Surrogate-model predictions

Compound  Symmetry  Case  Theory  Result
zinc blende BAs  -  N–C defect pair (N_{i}–C_{As})  ML-HSE06  pair binding energy for (C_{As}-N_{i})^0 from C_{As}^- + N_{i}^+ (energy cost of separating the pair) 1.84 eV
beta-Ga2O3  C2/m  Cu–Ti defect pair (Cu_{i}–Ti_{Ga})  estimated HSE06  pair binding energy for neutral defects (energy cost of separating the pair) 0.16 eV
HfO2  Pca21  Mn on Hf's site next to interstitial Cu  ML-predicted HSE06  pair binding energy for E_F at midgap (energy cost of separating the pair) 1.04 eV
zincite (ZnO)  -  Ga–As defect pair (Ga_{Zn}–As_{Zn})  estimated HSE06  pair binding energy for E_F at the VBM (energy cost of separating the pair) -1.4 eV
w-AlN  -  Ta–Sc defect pair (Ta_{Al}–Sc_{Al})  estimated HSE06  pair binding energy for (Sc_{Al}-Ta_{Al})^+ from Sc_{Al}^0 + Ta_{Al}^+ (energy cost of separating the pair) 0.28 eV
CuAu-I ordered In0.5Ga0.5As  -  Cu–Ni defect pair (Cu_{i}–Ni_{In}), chemically ordered alloy  surrogate HSE06  pair binding energy for (Ni_{In}-Cu_{i})^0 from Ni_{In}^- + Cu_{i}^+ (energy cost of separating the pair) 0.47 eV
m-ZrO2  -  vacancy–Te defect pair (V_{O}–Te_{O})  estimated HSE06  pair binding energy for (Te_{O}-V_{O})^- from Te_{O}^0 + V_{O}^- (energy cost of separating the pair) 0.93 eV
rutile (TiO2)  -  Sn–Hf defect pair (Sn_{Ti}–Hf_{Ti})  ML-HSE06  pair binding energy for (Hf_{Ti}-Sn_{Ti})^0 from Hf_{Ti}^0 + Sn_{Ti}^0 (energy cost of separating the pair) -0.12 eV
diamond-cubic Ge  Fd-3m  Na–Te defect pair (Na_{i}–Te_{Ge})  ML-predicted HSE06  pair binding energy for neutral defects (energy cost of separating the pair) 0.13 eV
HfZrO4  Pc  Re on Hf's site next to Zn on Hf's site, an ordered alloy  estimated HSE06  pair binding energy for (Re_{Hf}-Zn_{Hf})^- from Re_{Hf}^+ + Zn_{Hf}^2- (energy cost of separating the pair) 0.5 eV
α-BeO  -  N–Be defect pair (N_{i}–Be_{i})  surrogate HSE06  pair binding energy for (Be_{i}-N_{i})^- from Be_{i}^0 + N_{i}^- (energy cost of separating the pair) 3.56 eV
zinc blende GaAs  F-43m  Co–S defect pair (Co_{i}–S_{As})  ML-predicted HSE06  pair binding energy for (S_{As}-Co_{i})^2+ from S_{As}^+ + Co_{i}^+ (energy cost of separating the pair) -0.37 eV
diamond cubic Si  Fd-3m  interstitial F next to interstitial Ni  ML-HSE06  pair binding energy for (F_{i}-Ni_{i})^- from F_{i}^- + Ni_{i}^0 (energy cost of separating the pair) 0.36 eV
ceria (CeO2)  -  Co–As defect pair (Co_{i}–As_{O})  surrogate HSE06  pair binding energy for neutral defects (energy cost of separating the pair) 1.97 eV
quartz (SiO2)  P3_221  Zn–Mg defect pair (Zn_{Si}–Mg_{Si})  estimated HSE06  pair binding energy for (Mg_{Si}-Zn_{Si})^4- from Mg_{Si}^2- + Zn_{Si}^2- (energy cost of separating the pair) -2.71 eV
zinc blende Si0.5Ge0.5  -  Na–Ga defect pair (Na_{Si}–Ga_{Si}), chemically ordered alloy  estimated HSE06  pair binding energy for neutral defects (energy cost of separating the pair) 0.37 eV
rhombohedral LaAlO3  R-3c  P on Al's site next to Sn on Al's site  surrogate HSE06  pair binding energy for (P_{Al}-Sn_{Al})^+ from P_{Al}^0 + Sn_{Al}^+ (energy cost of separating the pair) 0.19 eV
hexagonal La2O3  P-3m1  N on O's site next to interstitial Ni  surrogate HSE06  pair binding energy for (N_{O}-Ni_{i})^3+ from N_{O}^+ + Ni_{i}^2+ (energy cost of separating the pair) 0.45 eV
bixbyite In2O3  -  H–La defect pair (H_{i}–La_{In})  surrogate HSE06  pair binding energy for (La_{In}-H_{i})^+ from La_{In}^0 + H_{i}^+ (energy cost of separating the pair) 0.18 eV
tetragonal ZrSiO4  I4_1/amd  C–Ge defect pair (C_{i}–Ge_{Zr})  estimated HSE06  pair binding energy for (Ge_{Zr}-C_{i})^- from Ge_{Zr}^0 + C_{i}^- (energy cost of separating the pair) 1.79 eV
monoclinic InGaZnO4  P2/m  Fe–Cd defect pair (Fe_{Ga}–Cd_{Ga}), chemically ordered alloy  ML-HSE06  pair binding energy for (Cd_{Ga}-Fe_{Ga})^0 from Cd_{Ga}^0 + Fe_{Ga}^0 (energy cost of separating the pair) 0.36 eV
α-Al2O3  R-3c  Li–Ga defect pair (Li_{Al}–Ga_{Al})  ML-estimated HSE06  pair binding energy for neutral defects (energy cost of separating the pair) 0.09 eV
zinc blende CdTe  -  La–As defect pair (La_{Cd}–As_{Te})  ML-estimated HSE06  pair binding energy for (As_{Te}-La_{Cd})^0 from As_{Te}^- + La_{Cd}^+ (energy cost of separating the pair) 0.59 eV
4H-SiC  P63mc  Be on Si's site next to Sb on C's site  surrogate HSE06  pair binding energy for E_F at the VBM (energy cost of separating the pair) 3 eV
zinc blende AlAs  F-43m  H–Ga defect pair (H_{i}–Ga_{Al})  ML-estimated HSE06  pair binding energy for neutral defects (energy cost of separating the pair) 0.07 eV
sinoite (Si2N2O)  -  C–Mg defect pair (C_{i}–Mg_{Si})  surrogate HSE06  pair binding energy for (Mg_{Si}-C_{i})^+ from Mg_{Si}^0 + C_{i}^+ (energy cost of separating the pair) 2.95 eV
rock salt MgO  -  N–F defect pair (N_{i}–F_{i})  estimated HSE06  pair binding energy for (F_{i}-N_{i})^0 from F_{i}^- + N_{i}^+ (energy cost of separating the pair) 1.5 eV